* La3In2Zn (space group P-3m1): ML-r2SCAN ħω_p 2.81 eV
* CaAu2Si2 (space group P4/nmm): ML-r2SCAN ħω_p 5.43 eV
* In15Fe2CoRh4 (space group P6/mmm): ML-r2SCAN ħω_p 2.36 eV
* TiZn4Ni5Pd3Rh2 (space group Cc): ML-r2SCAN ħω_p 2.84 eV
* Ba3V2Pt (space group Cmmm): ML-r2SCAN ħω_p 1.80 eV
* NiPtCuIn (space group F-43m): ML-r2SCAN ħω_p 6.55 eV
* V4Cr3Fe (space group P4/mmm): ML-r2SCAN ħω_p 4.54 eV
* m-Nb12O29: ML-r2SCAN ħω_p 1.40 eV
* Sr4Hg3RuO12 (space group P4/mmm): ML-r²SCAN+U ħω_p 1.53 eV
* Y6FeAl2 (space group P-62m): ML-r2SCAN ħω_p 1.98 eV
* NbPdAl (space group Cmcm): ML-r2SCAN ħω_p 4.45 eV
* Dy2Hf3Mg2Al2Si5 (space group C2/m): ML-r2SCAN ħω_p 2.91 eV
* NbPt7 (space group C2/m): ML-r2SCAN ħω_p 3.86 eV
* Li7Ti3Pt12Rh9O27 (space group Amm2): ML-r2SCAN ħω_p (r²SCAN) 2.93 eV
* Zr5Pd4As (space group P4/mmm): ML-r2SCAN ħω_p 4.37 eV
* Zr4NiIr (space group P21/m): ML-r2SCAN ħω_p 2.68 eV
* Sc4Cu8Ag9Bi2Te (space group P63mc): ML-r2SCAN ħω_p 2.60 eV
* CaYMg9Ta6Al9 (space group R32): ML-r2SCAN ħω_p 2.46 eV
* Bi7Se11 (space group R-3m): ML-r2SCAN ħω_p 1.46 eV
* Ti6ZnC (space group R-3): ML-r2SCAN ħω_p 1.94 eV
* Ti8AgFe3 (space group P4/mmm): ML-r2SCAN ħω_p 3.21 eV
* PtAu8 (space group I4/mmm): ML-r2SCAN ħω_p 7.07 eV
* YPdRuO5 (space group Pbam): ML-r2SCAN ħω_p 1.15 eV
* NaSrCu4 (space group Immm): ML-r2SCAN ħω_p 5.25 eV
* CaInSe2 (space group P4/mmm): ML-r²SCAN+rVV10 ħω_p 4.34 eV
* Zr3RhCu2 (space group P4/mmm): ML-r2SCAN ħω_p 4.24 eV
* Ag2Co2Ga (space group P4/mbm): ML-r2SCAN ħω_p 4.27 eV
* NbRuB (space group Pmma): ML-r2SCAN ħω_p 3.53 eV
* CuSi3 (space group Imma): ML-r2SCAN ħω_p 4.31 eV
* Ag2ZrNiCu2Ir3 (space group Amm2): ML-r2SCAN ħω_p 3.37 eV
* TiFeCuGa (space group R3m): ML-r2SCAN ħω_p 3.19 eV
* CaRuPd (space group Imma): ML-r2SCAN ħω_p 4.55 eV